Neural-network predictions for known or invented materials (not first-principles results).

ML-r²SCAN run on Al3Hf4C3 in P-3m1 finished: ΔH_f = -0.69 eV/atom